This document contains no calculations or measurements, only machine-learned estimates of what each named method would give. Some random noise has been added.

System: a layer of Ag(111) on a substrate of Ta-terminated ε-TaN-type TaN(0001) with 1/4 ML of O sandwiched between them (remark: not checked against measurements); functional: estimated r²SCAN; relaxed work of adhesion: about 1.6 J/m^2.
The estimated r²SCAN functional places the relaxed work of separation for the Pt(111)/baddeleyite-type HfO$_2$(001) stack with 13.3 C atoms per square nanometre between the layers (remark: not checked against measurements) at about 0.9 J/m^2.
Applied to the RuAl(110)/TaB(111) junction incorporating C at a coverage of 0.75 ML (remark: not checked against measurements), estimated r²SCAN gives the impurity-modified work of separation as about 2.9 J/m^2.
For a system consisting of TiC(001) covered first with 13.1 atoms of S per square nanometre and then with W(110) (remark: this method has passed no lab check, and failed one on pairs that react), the estimated r2SCAN+rVV10 work of adhesion (energy per area to part the interface into relaxed surfaces, leaving the impurity where the energy is lower) is 1.50 J/m^2.
The estimated r2SCAN+rVV10 value of the work of separation (relaxed separated slabs minus the joined interface, per unit area, with the impurity on its preferred side) for Au(111) on baddeleyite-type HfO$_2$($\bar{1}$11) with C at 4.6 atoms per nm² where the two meet (remark: this method failed a lab check: a work of adhesion's change between two substrates) is 0.2 J/m^2.
